formula	space group	functional	heat of formation [eV atom⁻¹]
Dy3Ti5Si3Sn3	Cmm2	ML-r²SCAN	-0.71
GaSn2Sb (gallium tin antimonide)	I-42m, No. 121	ML-r²SCAN+rVV10	-0.02